{"compound": "Pm-3m SrMg(110)/Ibam Ba2ZnAs2(010)", "method": "ML-r2SCAN+rVV10", "remark": "this method failed a lab check", "W_sep [J/m2]": 0.66}
{"compound": "P-3m1 tin diselenide (0001)/Cmcm CaPtO3(001)", "method": "ML-r2SCAN+rVV10", "remark": "this method failed a lab check", "W_sep [J/m2]": 0.64}
{"compound": "Ama2 Sr2GeSe4(100)/Fd-3m germanium(110), fit 2", "method": "ML-r2SCAN+rVV10", "remark": "this method failed a lab check", "W_sep [J/m2]": 0.68}
{"compound": "I4/mmm indium(101)/Fm-3m aluminum(100)", "method": "ML-r2SCAN+rVV10", "remark": "this method failed a lab check", "W_sep [J/m2]": 1.29}
{"compound": "Im-3m sodium(110)/Fm-3m potassium telluride (111)", "method": "ML-r2SCAN+rVV10", "remark": "this method failed a lab check", "W_sep [J/m2]": 0.16}
{"compound": "Fm-3m vanadium nitride (100)/P3221 silica(01-11)", "method": "ML-r2SCAN+rVV10", "remark": "this method failed a lab check", "W_sep [J/m2]": 1.41}
{"compound": "I-42d silver indium sulfide (110)/Fm-3m cesium hydride (110)", "method": "ML-r2SCAN+rVV10", "remark": "this method failed a lab check", "W_sep [J/m2]": 0.99}
{"compound": "Pnma MoO3(100) on P2/c InNbO4(010)", "method": "ML-r2SCAN+rVV10", "remark": "this method failed a lab check", "W_sep [J/m2]": 0.34}
{"compound": "F-43m ScPdSb(100)/Cmc21 strontium pyroniobate (010)", "method": "ML-r2SCAN+rVV10", "remark": "this method failed a lab check", "W_sep [J/m2]": 0.84}
{"compound": "F-43m zinc selenide (110)/Fm-3m titanium carbide (100)", "method": "ML-r2SCAN+rVV10", "remark": "this method failed a lab check", "W_sep [J/m2]": 0.66}
{"compound": "Pbca hafnium oxide (010)/F-43m aluminum arsenide (110)", "method": "ML-r2SCAN+rVV10", "remark": "this method failed a lab check", "W_sep [J/m2]": 1.65}
{"compound": "Fm-3m strontium fluoride (110)/P4/nmm Bi2OS2(001)", "method": "ML-r2SCAN+rVV10", "remark": "this method failed a lab check", "W_sep [J/m2]": 0.38}
{"compound": "Fm-3m triiron silicide (111)/P4/mmm TaRu(111), fit 2", "method": "ML-r2SCAN+rVV10", "remark": "this method failed a lab check", "W_sep [J/m2]": 5.34}
{"compound": "P42/mnm CoGa3(111)/Cmce Bi2TeO6(110)", "method": "ML-r2SCAN+rVV10", "remark": "this method failed a lab check", "W_sep [J/m2]": 2.03}
{"compound": "Fm-3m platinum(111)/P-3m1 lanthanum oxide (01-11)", "method": "ML-r2SCAN+rVV10", "remark": "this method failed a lab check", "W_sep [J/m2]": 1.45}
{"compound": "Fm-3m calcium sulfide (100)/I4/mmm Ba2ZrO4(110), fit 2", "method": "ML-r2SCAN+rVV10", "remark": "this method failed a lab check", "W_sep [J/m2]": 0.77}